Estimates for ideal, clean interfaces

Compound, Method, Remark, Work of separation [J/m²]
Pnma NiSi(011) on Pm-3m CoAl(100), ML-estimated r2SCAN+rVV10, -, 5
cubic HoTl(100)/hexagonal NbAu2(10-11), ML-estimated r2SCAN+rVV10, -, 3.3
P63/mcm Nb5N6(0001) on P63/mmc Na3Sb(10-10), ML-estimated r2SCAN+rVV10, this method failed a lab check: work of separation, 1.9
P6/mmm YB2(10-10) on P42/mnm MgF2(110), ML-estimated r2SCAN+rVV10, this method failed a lab check: work of separation, 1.5
rhombohedral Ni3C(11-23)/tetragonal FeNi(101), ML-estimated r2SCAN+rVV10, -, 4.3
body-centered cubic W(110)/cubic NbO(110), ML-estimated r2SCAN+rVV10, -, 2.5
FeSi-type PdGa(111)/hexagonal Mg(10-10), ML-estimated r2SCAN+rVV10, -, 2.5
orthorhombic CaAg(001)/rhombohedral RbLaO2(10-14), ML-estimated r2SCAN+rVV10, this method failed a lab check: work of separation, 0.7
orthorhombic Ag3Sn(021)/hexagonal Zr(10-11), ML-estimated r2SCAN+rVV10, -, 2.8
fcc Cu(110)/1T-PtTe2(0001), ML-estimated r2SCAN+rVV10, -, 1.5
cubic Ni3Ge(100)/cubic BaSe(100), ML-estimated r2SCAN+rVV10, this method failed a lab check: work of separation, 1.5
Fm-3m Pb(100) on F-43m CdS(110), ML-estimated r2SCAN+rVV10, this method failed a lab check: work of separation, 0.5